amorphous GeO2-Al2O3 (molar ratio 95.3:4.7) was studied in ML-r2SCAN+rVV10 (remark: a learned potential made the glass), where its E equals 46.0 GPa.
amorphous C64H36 (1.807 g/cc) was studied in ML-r2SCAN+rVV10 (remark: a learned potential made the glass), where its E equals 119 GPa.
Within ML-r2SCAN+rVV10, amorphous HfO2–Al2O3–Nb2O5–SiO2 (72 mol% HfO2, 14.6 mol% Al2O3, 7.3 mol% Nb2O5, 6.1 mol% SiO2) (remark: a learned potential made the glass) is found to have an E of 138 GPa.
amorphous Mo61Ti25Y14 was studied in ML-r2SCAN (remark: a learned potential made the glass; the modulus is about 15% above a fully relaxed glass's), where its E equals 95 GPa.
amorphous Te45Si32Se23 was studied in ML-r2SCAN+rVV10 (remark: a learned potential made the glass), where its E equals 14.8 GPa.
Within ML-r2SCAN+rVV10, amorphous Si49P24Ni14La13 oxide (remark: a learned potential made the glass) is found to have an E of 61 GPa.
Within ML-r2SCAN+rVV10, amorphous Ta2O5–TiO2–ZrO2 (47.1 mol% Ta2O5, 41.2 mol% TiO2, 11.8 mol% ZrO2) (remark: a learned potential made the glass) is found to have an E of 100 GPa.
amorphous In2O3–WO3–ZnO (41.8 mol% In2O3, 29.8 mol% WO3, 28.4 mol% ZnO) was studied in ML-r2SCAN+rVV10 (remark: a learned potential made the glass), where its E equals 88 GPa.
Within ML-r2SCAN+rVV10, amorphous Te67Sb18As15 (remark: a learned potential made the glass) is found to have an E of 20.4 GPa.
Within ML-r2SCAN+rVV10, amorphous Ge48As30Se22 (remark: a learned potential made the glass) is found to have an E of 44.4 GPa.
amorphous Sb20As27Te31S22 was studied in ML-r2SCAN+rVV10 (remark: a learned potential made the glass), where its E equals 20.2 GPa.
amorphous La53N29Si18 at 2.272 g/cm³ was studied in ML-r2SCAN+rVV10 (remark: a learned potential made the glass), where its E equals 61 GPa.
Within ML-r2SCAN, amorphous Ni45Si39Nb16 (remark: a learned potential made the glass; the modulus is about 15% above a fully relaxed glass's) is found to have an E of 164 GPa.
Within ML-r2SCAN+rVV10, amorphous Sn33In32Zr23W12 oxide (remark: a learned potential made the glass) is found to have an E of 110 GPa.
Within ML-r2SCAN+rVV10, amorphous Ga2O3–In2O3–SiO2 (26.7 mol% Ga2O3, 26 mol% In2O3, 47.3 mol% SiO2) (remark: a learned potential made the glass) is found to have an E of 92 GPa.
amorphous Si59Al41 at 2.413 g/cm³ was studied in ML-r2SCAN+rVV10 (remark: a learned potential made the glass), where its E equals 112 GPa.
Within ML-r2SCAN+rVV10, amorphous Se69Te19Ge12 (remark: a learned potential made the glass) is found to have an E of 14.3 GPa.
amorphous Ga2O3–SnO2–ZnO–Al2O3 (37.9 mol% Ga2O3, 40 mol% SnO2, 17.1 mol% ZnO, 5 mol% Al2O3) was studied in ML-r2SCAN+rVV10 (remark: a learned potential made the glass), where its E equals 123 GPa.
Within ML-r2SCAN+rVV10, amorphous SiO2–TiO2–B2O3 (51.6 mol% SiO2, 43.2 mol% TiO2, 5.3 mol% B2O3) (remark: a learned potential made the glass) is found to have an E of 65 GPa.
Within ML-r2SCAN+rVV10, amorphous B81H7N12 (2.915 g/cc) (remark: a learned potential made the glass) is found to have an E of 552 GPa.
amorphous Sb9Si10Te49S32 was studied in ML-r2SCAN+rVV10 (remark: a learned potential made the glass), where its E equals 17.5 GPa.
Within ML-r2SCAN, amorphous Fe49Y28Zr20Ta3 (remark: a learned potential made the glass; the modulus is about 15% above a fully relaxed glass's) is found to have an E of 62 GPa.
Within ML-r2SCAN+rVV10, amorphous Te76Se15Ge9 (remark: a learned potential made the glass) is found to have an E of 18.3 GPa.
Within ML-r2SCAN+rVV10, amorphous Sb33Te31Sn20Se16 (remark: a learned potential made the glass) is found to have an E of 25.1 GPa.